Surrogate-model predictions

c-BN(100)/rhombohedral IrF3(01-12) was studied in estimated r2SCAN+rVV10, where its separation work equals 3.86 J m-2.
Within estimated r2SCAN+rVV10, pyrochlore Bi2Ru2O7(111)/AlB2-type ThNi2(10-10) is found to have a separation work of 4.27 J m-2.
Within estimated r2SCAN+rVV10, P-3m1 PtTe2(0001) on Pnma YCuS2(001) (remark: this method failed a lab check: work of separation) is found to have a separation work of 0.43 J m-2.
orthorhombic IrSi(011)/monoclinic SrSiO3(11-1) was studied in estimated r2SCAN+rVV10 (remark: this method failed a lab check: work of separation), where its separation work equals 0.88 J m-2.
Ru(0001) on Mo-ended Mo3Si(110) (A15 structure) was studied in estimated r2SCAN+rVV10 (remark: this method has passed no lab check, and failed one on pairs that react), where its ideal work of separation (W_sep) equals 5.22 J m-2.
Within estimated r2SCAN+rVV10, orthorhombic Ir2Si(010)/trigonal Te(10-10) (remark: this method failed a lab check: work of separation) is found to have a separation work of 1.95 J m-2.
orthorhombic Ir2Si(010)/orthorhombic LiB3O5(100) was studied in estimated r2SCAN+rVV10 (remark: this method failed a lab check: work of separation), where its separation work equals 0.71 J m-2.
Within estimated r2SCAN+rVV10, B27-TiB(101)/tetragonal CuAl2(101) is found to have a separation work of 4.19 J m-2.
pyrochlore Bi2Ru2O7(111)/trigonal Sb2Te(0001) was studied in estimated r2SCAN+rVV10, where its separation work equals 0.71 J m-2.
tetragonal Zr3Te(101)/tetragonal CoSn2(100) was studied in estimated r2SCAN+rVV10, where its separation work equals 2.59 J m-2.
Within estimated r2SCAN+rVV10, cubic ZrRu(110)/hexagonal Hf2S(0001) is found to have a separation work of 4 J m-2.
hexagonal WC(10-10)/tetragonal Y2BiO2(103) was studied in estimated r2SCAN+rVV10, where its separation work equals 1.54 J m-2.
Within estimated r2SCAN+rVV10, cubic FeNi3(110)/monoclinic MgWO4(110) (remark: this method failed a lab check: work of separation) is found to have a separation work of 1.54 J m-2.
Within estimated r2SCAN+rVV10, rock-salt TbAs(100)/L12 ThRh3(111) is found to have a separation work of 2.48 J m-2.
orthorhombic BaAu2P4(011)/trigonal MgBr2(0001) was studied in estimated r2SCAN+rVV10, where its separation work equals 0.22 J m-2.
cubic LaSb(100)/D03 Fe3Al(100) was studied in estimated r2SCAN+rVV10, where its separation work equals 2.05 J m-2.
Within estimated r2SCAN+rVV10, a film of Ta(110) on LiCl(110) (remark: this method failed a lab check: a work of adhesion's change between two substrates) is found to have an ideal work of separation (W_sep) of 0.72 J m-2.
Within estimated r2SCAN+rVV10, CsCl-type PrHg(111)/1T-PtTe2(0001) is found to have a separation work of 1.71 J m-2.
Within estimated r2SCAN+rVV10, hexagonal SrPd5(11-21)/413 MAX phase AlTi4N3(0001) is found to have a separation work of 4.39 J m-2.
Within estimated r2SCAN+rVV10, body-centered tetragonal In(110)/tetragonal Ba2OTe(001) (remark: this method failed a lab check: work of separation) is found to have a separation work of 0.44 J m-2.
fcc Co(111)/rhombohedral LiPb(10-11) was studied in estimated r2SCAN+rVV10, where its separation work equals 2.05 J m-2.
I-42d MgGeAs2(100) on Pa-3 PtP2(100) was studied in estimated r2SCAN+rVV10, where its separation work equals 1.5 J m-2.
Within estimated r2SCAN+rVV10, CsCl-type SmRh(100)/tetragonal Mo5Ge3(100) is found to have a separation work of 3.68 J m-2.
Within estimated r2SCAN+rVV10, A15 Nb3Au(110)/M-LiTa3O8(110) (remark: this method failed a lab check: work of separation) is found to have a separation work of 2.41 J m-2.
Within estimated r2SCAN+rVV10, P4/mmm CuAu(001) on P63/mmc Ti3Al(0001) is found to have a separation work of 3.75 J m-2.
orthorhombic Pd2B(010)/cubic InSb(100) was studied in estimated r2SCAN+rVV10 (remark: this method failed a lab check: work of separation), where its separation work equals 1.73 J m-2.
Within estimated r2SCAN+rVV10, P21/m ZrS3(001) on R-3m Sb2Te2Se(0001) is found to have a separation work of 0.29 J m-2.
rhombohedral Y2C(0001)/rhombohedral Sb(0001) was studied in estimated r2SCAN+rVV10, where its separation work equals 1.72 J m-2.
C15 YPt2(111)/rhombohedral Ni3C(10-14) was studied in estimated r2SCAN+rVV10, where its separation work equals 3.81 J m-2.
TiSi2(001) (Fddd)/hexagonal NbB2(0001) was studied in estimated r2SCAN+rVV10, where its separation work equals 4.81 J m-2.
cubic HoTl(111)/hexagonal Mg(0001) was studied in estimated r2SCAN+rVV10, where its separation work equals 1.48 J m-2.
trigonal SrZn2As2(0001)/cuprite Cu2O(111) was studied in estimated r2SCAN+rVV10, where its separation work equals 1.2 J m-2.